Surrogate-model predictions

[estimated HSE06 hybrid DFT] ordered Hf0.5Zr0.5O2 in No. 7, gallium–phosphorus defect pair (Ga_Hf–P_Zr), long-range-ordered alloy (remark: shallow levels aren't counted): (2-/4-) charge transition level above the VBM = 5.08 eV
[ML-HSE06 hybrid DFT] HfSiO4 in I41/amd, Sc on Si's site next to Y on Hf's site (remark: shallow levels aren't counted): (-/2-) charge transition level above the VBM = 1.25 eV
[ML-HSE06 hybrid DFT] 3C-SiC in F-43m, Sb on Si's site next to interstitial Cr: E_bind for Fermi level at the valence band maximum (positive if bound) = -1.25 eV
[ML-estimated HSE06 hybrid DFT] diamond (C), arsenic–potassium defect pair (As_C–K_i) (remark: shallow levels aren't counted): donor ionization energy (+/0) = 1.16 eV
[surrogate HSE06 hybrid DFT] zinc-blende InP in F-43m, vacancy of P next to interstitial Li: E_bind for Fermi level in the middle of the gap (positive if bound) = 0.06 eV
[surrogate HSE06 hybrid DFT] alpha-quartz GeO2, barium–vacancy defect pair (Ba_Ge–Vac_O): E_bind for Fermi level at the host's own trapped hole's level (positive if bound) = 1.03 eV
[surrogate HSE06 hybrid DFT] monoclinic HfO2 in P21/c, Re on Hf's site next to Y on Hf's site (remark: shallow levels aren't counted): (-/2-) charge transition level below the CBM = 0.63 eV
[ML-predicted HSE06 hybrid DFT] beta-Ga2O3, silver–carbon defect pair (Ag_Ga–C_i): E_bind for Ag_Ga′′ + C_i^• -> (Ag_Ga-C_i)′ (positive if bound) = 1.32 eV
[surrogate HSE06 hybrid DFT] monoclinic ZrO2 in No. 14, nitrogen–nitrogen defect pair (N_O–N_i): E_bind for N_O′ + N_i′′ -> (N_O-N_i)′′′ (positive if bound) = -0.41 eV
[surrogate HSE06 hybrid DFT] diamond cubic Si in Fd-3m, In on Si's site next to interstitial vanadium (V, which isn't a vacancy): E_bind for neutral pair from neutral constituents (positive if bound) = 1.54 eV
[surrogate HSE06 hybrid DFT] ceria (CeO2), niobium–fluorine defect pair (Nb_Ce–F_i) (remark: shallow levels aren't counted): (-/2-) charge transition level below the CBM = 0.04 eV
[surrogate HSE06 hybrid DFT] zircon (ZrSiO4), beryllium–carbon defect pair (Be_i–C_i) (remark: shallow levels aren't counted): (4+/2+) charge transition level above the VBM = 2.18 eV
[ML-predicted HSE06 hybrid DFT] CuAu-I ordered InGaAs2 in P-4m2, interstitial K next to interstitial K, an ordered alloy: E_bind for Fermi level in the middle of the gap (positive if bound) = -0.28 eV
[ML-predicted r2SCAN meta-GGA] θ-Al2O3, diffusion of aluminum-site sodium via aluminum vacancies, q = -5: migration barrier = 2.69 eV
[ML-predicted HSE06 hybrid DFT] alpha-quartz SiO2, silver–hydrogen defect pair (Ag_Si–H_i): E_bind for Fermi level at the conduction band minimum (positive if bound) = -1.21 eV
[ML-estimated HSE06 hybrid DFT] wurtzite GaN in No. 186, calcium–sodium defect pair (Ca_Ga–Na_Ga): E_bind for Fermi level at the conduction band minimum (positive if bound) = -0.97 eV
[surrogate HSE06 hybrid DFT] zinc-blende GaP in F-43m, Mo on Ga's site next to Te on P's site: E_bind for Mo_Ga^• + Te_P^• -> (Mo_Ga-Te_P)^•• (positive if bound) = -0.14 eV
[surrogate HSE06 hybrid DFT] zinc-blende GaAs in F-43m, Mn on Ga's site next to Zr on Ga's site (remark: shallow levels aren't counted): (+/0) charge transition level above the VBM = 0.14 eV
[surrogate HSE06 hybrid DFT] indium gallium zinc oxide (InGaZnO4) in No. 10, gallium–magnesium defect pair (Ga_Zn–Mg_In), long-range-ordered alloy: E_bind for neutral pair from neutral constituents (positive if bound) = 2.86 eV
[ML-HSE06 hybrid DFT] 2H-WSe2, carbon–selenium defect pair (C_Se–Se_i): E_bind for neutral pair from neutral constituents (positive if bound) = 0.81 eV
[estimated HSE06 hybrid DFT] BeO in P63mc, F migration by the vacancy mechanism, wurtzite, on O's site, paired with a vacancy of O, charge +1: migration barrier = 4.85 eV
[estimated HSE06 hybrid DFT] rutile TiO2 in P42/mnm, Zr on Ti's site next to a vacancy of Ti: E_bind for neutral pair from neutral constituents (positive if bound) = -0.02 eV
[ML-predicted HSE06 hybrid DFT] zinc-blende Si0.5Ge0.5, phosphorus–copper defect pair (P_Ge–Cu_i), long-range-ordered alloy: E_bind for Fermi level in the middle of the gap (positive if bound) = -0.17 eV
[estimated HSE06 hybrid DFT] hexagonal La2O3, zirconium interstitial migration, q = +4: migration barrier = 1.68 eV